Estimates from a network trained on simulations for known or invented materials (not simulated directly).

Ba4N2Cl in R-3m / ML-r2SCAN+rVV10 / predicted bandgap 0.00 eV